Surrogate-model predictions for real and hypothetical materials (not calculations).

ML-r²SCAN run on BaPd3Ag2 (Cmmm), (101) surface finished: γ_surf = 1.0 J/m²
ML-r²SCAN run on Be4O7Te (P63mc), (10-10) face finished: γ_surf = 1.5 J/m²
ML-r²SCAN run on CdCu7Sb16Zn16 (P3m1), (10-12) face finished: γ_surf = 0.5 J/m²
ML-r²SCAN+rVV10 run on SSn5Te4 (R3m), (0001) face finished: γ_surf = 0.3 J/m²
ML-r²SCAN run on HgCdNb2Se7 (Imma), (110) surface finished: γ_surf = 0.2 J/m²
ML-r²SCAN run on Ba3Co2Li4Mg4Ti2 (C2/m), (100) face finished: γ_surf = 0.5 J/m²
ML-r²SCAN run on CrScTe2 (P2/c), (001) face finished: γ_surf = 0.4 J/m²
ML-r²SCAN run on GaH2LaPt (P63/mmc), (10-11) face finished: γ_surf = 1.0 J/m²
ML-r²SCAN run on B8CrRu (P21212), (001) face finished: γ_surf = 2.8 J/m²
ML-r²SCAN run on Al6Ga2OPd4Sc3 (P-6), (11-20) face finished: γ_surf = 1.5 J/m²
ML-r²SCAN+rVV10 run on Ba7La (Fm-3m), (100) face finished: γ_surf = 0.4 J/m²
ML-r²SCAN run on BaF5V (P-1), (001) face finished: γ_surf = 0.4 J/m²
ML-r²SCAN run on PdZn11 (P63/mmc), (20-21) face finished: γ_surf = 1.0 J/m²
ML-r²SCAN run on Ra5(BS3)3Cl (C2221), (001) surface finished: γ_surf = 0.4 J/m²
ML-r²SCAN run on Ba4Co2FS11TaYb (Cm), (010) face finished: γ_surf = 0.5 J/m²
ML-r²SCAN run on Rb2LiPS4 (Fddd), (111) surface finished: γ_surf = 0.2 J/m²
ML-r²SCAN+rVV10 run on Ba2AuBi3 (Pmm2), (001) surface finished: γ_surf = 0.5 J/m²
ML-r²SCAN run on Al3Os4Pa (P4/mmm), (111) face finished: γ_surf = 2.3 J/m²
ML-r²SCAN run on Ir2YZr2 (I4/mmm), (001) face finished: γ_surf = 1.5 J/m²
ML-r²SCAN run on OsTe2Th3 (C2/m), (001) face finished: γ_surf = 0.8 J/m²
ML-r²SCAN run on AlCoS2 (I-42d), (001) face finished: γ_surf = 0.9 J/m²
ML-r²SCAN run on AuSnZr6 (Pm-3), (211) face finished: γ_surf = 1.8 J/m²
ML-r²SCAN run on CeGeRh2Si (I4mm), (001) face finished: γ_surf = 1.4 J/m²
ML-r²SCAN run on BGd5Zn3 (Pmc21), (013) face finished: γ_surf = 1.0 J/m²
ML-r²SCAN run on GePb3S3Se3Si (R-3c), (10-14) face finished: γ_surf = 0.2 J/m²
ML-r²SCAN+rVV10 run on AgBaO9P3 (P212121), (001) face finished: γ_surf = 0.6 J/m²
ML-r²SCAN run on Ir3Mo2 (R-3c), (11-20) surface finished: γ_surf = 2.9 J/m²
ML-r²SCAN run on C5Si2Ta2 (P-3m1), (10-10) face finished: γ_surf = 1.9 J/m²
ML-GGA-PBEsol run on Cr5Ta3V4 (C2/m), (11-1) face finished: γ_surf = 3.4 J/m²
ML-r²SCAN run on CaCoFeMnO6 (R3), (0001) face finished: γ_surf = 1.3 J/m²
ML-r²SCAN run on CuIrSb (Imm2), (015) face finished: γ_surf = 1.1 J/m²
ML-r²SCAN+rVV10 run on F5Li2Mn (C2/c), (101) face finished: γ_surf = 0.5 J/m²